Calculated results with some random noise added

* 4H-SiC, Be_Si-Sc_Si complex: approximate HSE06 (remark: Be_Si–Sc_Si can rearrange into a lower defect) 0/-1 charge-state transition energy above the VBM 0.78 eV
* alpha-GaN, nearest-neighbor pair of Ca on the Ga site and As substituting for N: approximate HSE06 (remark: As_N–Ca_Ga can rearrange into a lower defect) binding energy (Fermi level at mid-gap) -0.45 eV
* alpha-Al2O3 (R-3c), germanium replacing an aluminum atom next to titanium on the aluminum site: approximate HSE06 (remark: some electrons of Ge_Al(-3) may be the host's own) binding energy (positive if they attract) (Ge_Al(-3) + Ti_Al(-1) → Ge_Al–Ti_Al(-4)) -0.74 eV
* monoclinic HfO2, first-neighbour pair formed by S occupying one O site and a single Cu interstitial: approximate HSE06 (remark: S_O–Cu_i(+6) may not be converged; a level of S_O–Cu_i may be missing) binding energy of the complex formed via S_O(+4) + Cu_i(+2) → S_O–Cu_i(+6) -1.5 eV
* m-ZrO2, Ga_Zr-Mg_Zr pair: approximate HSE06 complex binding energy for total charge -3 0.14 eV
* silicon, 1NN complex of one Cu atom in an interstitial position with substitutional Sn on the Si site: approximate HSE06 location of ε(+1/0) above the valence band edge 1.11 eV
* HfZrO4 (Pc), complex of the Y-on-Zr substitution and the Sr-on-Hf substitution at nearest-neighbour separation, an ordered alloy: approximate HSE06 equilibrium binding energy at mid-gap -0.37 eV
* β-Ga2O3, N substituting for O as a nearest neighbour of a single Hf atom replacing Ga: approximate HSE06 location of ε(+3/+2) above the valence band edge 1.12 eV